These notes report only estimates from a machine-learned model of what the named methods would give, not calculations or measurements. Some random noise has been added.

[ML-DFT-HSE06] The E_bind (isolated defects minus complex) for neutral defects for the Na_i–Fe_Zn center in zinc-blende ZnSe (F-43m) is 1.21 eV.
In ML-DFT-HSE06, the binding energy (neutral pair relative to its separate neutral parts, positive if bound) associated with a defect pair in 1L WSe2 with the Zr_W substitutional defect next to an adsorbed Ta atom is 1.64 eV.
Using ML-DFT-r2SCAN, we find that the bulk-to-interface transfer energy (dopant energy at the best interface site minus that in the semiconductor) for Pt on Si(111) with As on a host lattice site at the interface (remark: an idealized interface) is -0.55 eV.
Entry for C on Si's site next to interstitial Pd in diamond cubic Si (Fd-3m): ML-DFT-HSE06 association energy (neutral defects, positive if bound) = 0.4 eV.
